Machine-learning estimates, not calculations

1. hexagonal ZnS (0001)B/Ag₃PS₄ (010) stack: ML-predicted r2SCAN+rVV10 work of separation (WoS) 0.36 J m⁻²
2. GdSb (100)/RuAl (100) stack: ML-predicted r2SCAN+rVV10 work of separation (WoS) 3.24 J m⁻²
3. Na (110)/MoN-terminated δ-MoN-type MoN (112̄0) interface: ML-predicted r2SCAN+rVV10 (remark: this method has passed no lab check, and failed one on pairs that react) interfacial cleavage energy 1.23 J m⁻²
4. P-62m TaN(10-10) on I-42m Cu2ZnSiTe4(103): ML-predicted r2SCAN+rVV10 (remark: this method failed a lab check: work of separation) work of separation (WoS) 2.19 J m⁻²
5. Ta₅Si₃ (110)/CdZnTe₂ (100) [zincblende (110)] stack: ML-predicted r2SCAN+rVV10 (remark: this method failed a lab check: work of separation) work of separation (WoS) 2.02 J m⁻²
6. Pm-3m SrMg(100) on Pm-3m MgAu(100): ML-predicted r2SCAN+rVV10 work of separation (WoS) 2.43 J m⁻²
7. In₂S₃ (001)/Ba₄Sb₂O (001) stack: ML-predicted r2SCAN+rVV10 work of separation (WoS) 0.87 J m⁻²
8. Ir (001)/Nb-terminated aluminium diboride-type NbB₂ (0001) interface: ML-predicted r2SCAN+rVV10 (remark: this method has passed no lab check, and failed one on pairs that react) interfacial cleavage energy 7.17 J m⁻²
9. Nb₃B₄ (001)/HfSi₂ (010) stack: ML-predicted r2SCAN+rVV10 work of separation (WoS) 4.27 J m⁻²
10. P42/mnm RuO2(101) on P63/mmc Co(0001): ML-predicted r2SCAN+rVV10 work of separation (WoS) 3.01 J m⁻²
11. Fm-3m Al(110) on Pm-3m KZnF3(110): ML-predicted r2SCAN+rVV10 (remark: this method failed a lab check: work of separation) work of separation (WoS) 1.16 J m⁻²
12. I4/mmm SrGa4(103) on P42/m La2Pd2O5(100): ML-predicted r2SCAN+rVV10 (remark: this method failed a lab check: work of separation) work of separation (WoS) 1.28 J m⁻²